| Compound | Symmetry | System | Method | Remark | Result |
|---|---|---|---|---|---|
| orthorhombic Ba$_{3}$PdCd$_{3}$ | Imm2 | - | ML-r2SCAN meta-GGA | - | resistivity at 300 K 77 μΩ cm |
| stack of two SiSeO$_{3}$ monolayers | - | - | ML-r2SCAN+rVV10 | this method failed a lab check | work of separation 0.252 J/m² |
| tetragonal Rb$_{5}$CuO$_{2}$Te | P4/mmm | (1 0 1)-oriented surface | ML-r2SCAN+rVV10 | - | ionization potential 1.86 eV |
| Zr2N | P4/mmm | - | ML-r2SCAN meta-GGA | - | energy of formation -1.34 eV per atom |
| orthorhombic Sr$_{2}$LaCd$_{9}$In$_{6}$ | P2$_{1}$2$_{1}$2$_{1}$ | V$_\text{Cd}^{0}$ defect, Cd-rich | ML-r2SCAN meta-GGA | - | defect formation energy 0.32 eV |
| BaSrAg2As2 | P-3m1 | at 300 K | ML-r2SCAN+rVV10 | - | isotopically pure lattice thermal conductivity 2.68 W/(m K) |
| monoclinic Cd$_{4}$Sn$_{9}$Br$_{8}$Cl$_{18}$ | C2/c | - | ML-r2SCAN+rVV10 | - | energy of formation -1.13 eV per atom |
| monoclinic Tl$_{2}$ZrTe$_{3}$ | P2$_{1}$/m | T/K = 300 | ML-r2SCAN+rVV10 | - | isotopically pure lattice thermal conductivity 0.62 W/(m K) |
| bcc Cr | - | In at infinite dilution | ML-r2SCAN meta-GGA | - | heat of solution from its element 1.23 eV |
| interface between Ce(111) and TiO$_{2}$(101) (anatase structure) | - | - | ML-r2SCAN+rVV10 | this method failed a lab check | work of separation 2.05 J/m² |
| Sc3In3Se2S4 | R-3m | - | ML-HSE06 hybrid DFT | - | estimated band gap 0.74 eV |
| P-4m2 InGaP2(112) [zincblende (110)] on P212121 BaSiO3(001) | - | - | ML-r2SCAN+rVV10 | this method failed a lab check | work of separation 0.65 J/m² |
| HfSiO$_{4}$(101)/KCuO$_{2}$(010) heterojunction | - | - | ML-r2SCAN+rVV10 with HSE06 band edges | - | valence offset (film less substrate) 0.19 eV |
| Ni$_{3}$P(101)/Au(111) interface, fit 3 | - | - | ML-r2SCAN+rVV10 | this method failed a lab check | work of separation 2.59 J/m² |
| triclinic Sn$_{16}$C$_{7}$BiS$_{8}$ | P-1 | - | ML-HSE06 hybrid DFT | - | estimated band gap 0.00 eV |
| single-layer h-BN on an In(101) electrode | - | - | ML-r2SCAN+rVV10 | - | unrelaxed work of separation 0.30 J/m² |
| MgTe(11-20)/TiO$_{2}$(101) (I4$_{1}$/amd) interface | - | - | ML-r2SCAN+rVV10 | this method failed a lab check | work of separation 0.62 J/m² |
| orthorhombic VSi$_{2}$Sn$_{2}$S$_{7}$ | Pca2$_{1}$ | (1 0 0)-oriented surface | ML-RPBE | - | adsorption energy of CO by RPBE -0.19 eV |
| Er5Ga3 on 6H-SiC(0001) | - | - | ML-r2SCAN with HSE06 band edges | this method failed a lab check; 4f levels left out | electron barrier 0.87 eV |
| monoclinic MnIn$_{2}$C$_{2}$ | P2$_{1}$/m | - | ML-r2SCAN meta-GGA | - | estimated band gap 0.00 eV |
| cubic Y$_{4}$AlS$_{3}$ | Pm-3m | - | ML-r2SCAN meta-GGA | - | resistivity at 300 K 26.9 μΩ cm |
| hexagonal CaO | P6$_{3}$/mmc | (11-28)-oriented surface | ML-r2SCAN+rVV10 | - | surface energy 1.32 J/m² |
| stack of two In$_{2}$S$_{5}$ monolayers | - | - | ML-r2SCAN+rVV10 | this method failed a lab check | work of separation 0.380 J/m² |
| Mg(0001) on Y2Si2O7(111) (thortveitite structure) | - | - | ML-r2SCAN+rVV10 with HSE06 band edges | - | electron barrier 1.54 eV |